Every entry in this file is a machine-learned estimate of what the listed functional would return, not a calculated or measured result. Some random noise has been added.

Applied to Pd(001) bonded to HfO2(210) (polar orthorhombic hafnia structure) with 9.6 atoms/nm² of F in between (remark: this method failed a lab check: a work of adhesion's change between two substrates), surrogate r2SCAN+rVV10 gives the work of adhesion (energy per area to part the interface into relaxed surfaces, leaving the impurity where the energy is lower) as 1.76 J/m2.
Here the relaxed separation work (lower of the values for leaving the impurity on the film or on the substrate) for the RuAl(110)/NiGe(011) (MnP structure) junction incorporating 9.8 atoms/nm² of N (remark: not checked against measurements) is given by surrogate r2SCAN as 1.4 J/m².
With exchange and correlation described by surrogate r2SCAN+rVV10, the relaxed interfacial work of separation for a layer of CuAu(101) on a substrate of YB6(111) (calcium hexaboride structure) with O at a dose of 1.1e15 cm^-2 sandwiched between them (remark: this method has passed no lab check, and failed one on pairs that react) is 0.3 J/m².
Applied to interstitial Cr paired with Sc occupying one Si site at nearest-neighbour distance in SiGe, ordered as zinc blende (the real alloy is random), surrogate HSE06 gives the defect-pair binding energy (all species neutral, positive for attraction) as 1.8 eV.
Note that the surrogate r2SCAN+rVV10 relaxed work of separation (cost per unit area of detaching the film, with the impurity on the more favourable face) for Cu(001) bonded to N-ended tungsten carbide-type TaN(10-12) with O at 8.0 atoms per nm² in between (remark: this method has passed no lab check, and failed one on pairs that react) is 1.4 J/m2.
Next is substitutional P placed at the Y2In-on-Si(001) interface (remark: an idealized interface), where surrogate r2SCAN puts the interfacial segregation energy (energy at the preferred interface site, taking the semiconductor interior as zero) at -1.49 eV.
Entry for interstitial N trapped by the dopant-decorated vacancy C3V in silicon: surrogate HSE06 sequential binding energy (energy with which the preformed neutral cluster holds one further neutral interstitial) = 2.3 eV.
The sequential binding energy (energy with which the preformed neutral cluster holds one further neutral interstitial) that surrogate HSE06 assigns to the complex formed when the H interstitial joins the dopant-decorated vacancy S3V in germanium is about 2.2 eV.
Property: interfacial dopant segregation energy; system: a single Nb interstitial at the boundary between Si(110) and a film of IrSi (remark: an idealized interface); surrogate r2SCAN value: -1.8 eV.
The predicted segregation energy (negative when the best interface site is more stable than a site inside the semiconductor) for an interface between ScIr2 and Ge(111) containing the Mg_Ge substitutional defect (remark: an idealized interface), using surrogate r2SCAN, is -1.48 eV.
With the surrogate HSE06 functional, the neutral-interstitial binding energy for the defect in Si made by adding one Cu atom in an interstitial position to a dopant-vacancy complex of composition Sb3V works out to about 2.7 eV.
The binding energy (separated minus paired, all defects neutral) for a defect pair in SiGe, ordered as zinc blende (the real alloy is random) with a single H atom replacing Si next to substitutional Sn on the Ge site, according to surrogate HSE06, is about 1.0 eV.
The entry for the Cr(110)/Ta-ended tungsten carbide-type TaN(0001) boundary decorated with 2.7e14 atoms/cm² of P (remark: this method has passed no lab check, and failed one on pairs that react) records the surrogate r2SCAN+rVV10 work of separation as 4.2 J/m2.
For a single S interstitial and the Cu interstitial on neighbouring sites in SiGe, ordered as zinc blende (the real alloy is random), the pair stabilization energy (energy saved by combining two neutral defects into a neutral complex) at the surrogate HSE06 level of theory is about 1.1 eV.
